Learned estimates of DFT results (not first-principles results)

ML-DFT (r2SCAN) run on Mg6CaSn(BO3)6 (R-3) finished: intensity of the strongest IR band = 7543 km/mol
ML-DFT (r2SCAN) run on BRu2Ir (P4/mmm) finished: wavelength of the reflectance dip = 473 nm
ML-DFT (r2SCAN) run on Mn2Fe3Al (C2/m) finished: solar absorptance of an opaque sample = 39.0 %
ML-DFT (r2SCAN) run on La5Al8Ni2GeBi4 (P-6m2) finished: longitudinal speed of sound = 4.14 km s⁻¹
ML-DFT (r2SCAN) run on orthorhombic LaCoPt (No. 74) finished: ε′(633 nm) = 1.1
ML-DFT (r2SCAN) run on tetragonal YRh4Sn2Ge4 (No. 121) finished: interband imaginary permittivity ε″ at 1.25 eV = 14.1
ML-DFT (r2SCAN) run on AgPd3F9 (C2/c) finished: reflectance at 450 nm = 25.7 %
ML-DFT (r2SCAN) run on cubic HfVCo4 (No. 216) finished: reflectance at 650 nm = 62.2 %
ML-DFT (r2SCAN) run on orthorhombic La2Rh3B (No. 26) finished: universal elastic anisotropy (A_U) = 1.02
ML-DFT (r2SCAN) run on orthorhombic Ni3Bi2 (No. 72) finished: reflectance at 633 nm = 54.9 %
ML-r²SCAN+rVV10 run on F-43m SiC(110) grown on P-4m2 AlGaAs2(100) [zincblende (110)] finished: shortest film–substrate distance = 1.94 angstrom
ML-DFT (r2SCAN) run on trigonal Co2Si3 (No. 164) finished: interband imaginary permittivity ε″ at 2 eV = 15.1
ML-r²SCAN+rVV10 run on interface between Rh(111) and Hf-terminated SrHfO3(010) (orthorhombic perovskite structure) (remark: this method failed a lab check) finished: contact angle = 114 deg
ML-DFT (r2SCAN) run on cubic K2ZnPb (No. 216) finished: E_coh = 1.67 eV atom⁻¹
ML-DFT (r2SCAN) run on monoclinic RaSc2F8 (No. 12) finished: m*_DOS (electrons) = 9.1 m_e
ML-r²SCAN+rVV10 with HSE06 band edges run on Rb2CdSnSe2S2 (Fmm2), Rb vacancy, in the growth that favours it most (remark: further charges may be stable) finished: defect formation energy ΔH_D,q (q = +1, E_F = E_V) = 1.18 eV